At the ML-r²SCAN level, trigonal MgBiRuO₆(0001) [P-31c, #163] shows a tensile surface stress averaged over directions of -1.58 N/m.
According to ML-r²SCAN, tetragonal SnZr₈P₄ [I4/m, #87] has a reflectance (633 nm) of 50.6 %.
At the ML-r²SCAN level, Sr3Pd2As3 [Cmcm] shows an elastic constant (C44) of 33.0 GPa.
At the ML-r²SCAN level, rhombohedral SrPdPt₂Ga₄ [R-3m, #166] shows a plasmonic quality −ε1/ε2 at 633 nm of 0.65.
At the ML-r²SCAN level, tetragonal Co₄CuPtRh₁₀ [I4/mmm, #139] shows a spin polarisation of current of 12 %.
At the ML-r2SCAN+rVV10 level, trigonal Sr₄Ir₉P₂ [P-3m1, #164] shows a density of 12.8 g/cm³.
According to ML-r2SCAN+SOC, BaGa2Cl8 [P2/c] has a conduction spin splitting coefficient α of 0.0000 eV Å.
At the ML-r²SCAN level, tetragonal Ca₂RhPdN [P4/mmm, #123] shows an interband ε2 (2 eV) of 11.3.
According to ML-r²SCAN, Ta3W2Os [Cmmm] has a Young's modulus of 321 GPa.
At the ML-r²SCAN level, tetragonal YPt₃Ge [P4mm, #99] shows a reflectance (633 nm) of 60.2 %.
At the ML-r2SCAN+rVV10 level, amorphous C39H20Hf23N18 at 2.168 g/cm³ (remark: a learned potential made the glass; the potential biases the coordination) shows a mean coordination of 4.0.
At the ML-r2SCAN+rVV10 level, hexagonal GaN(10-10)/tetragonal HfO₂(001) shows a shortest distance across of 1.88 Å.
According to ML-r²SCAN, Zn2AgLaO4 [P4/mmm] has a transverse sound speed of 2.19 km/s.
At the ML-r²SCAN level, triclinic Ag₂AuF₆ [P-1, #2] shows a minimum lattice thermal conductivity of 0.526 W/(m K).
According to ML-r2SCAN+rVV10, Mg2Cd2Se9S [P212121] (at 300 K) has an isochoric heat capacity of 1.50 MJ/(m³ K).
At the ML-r²SCAN level, orthorhombic La₂Rh₄IrB₄ [Fmmm, #69] shows a lowest plasma frequency of 2.34 eV.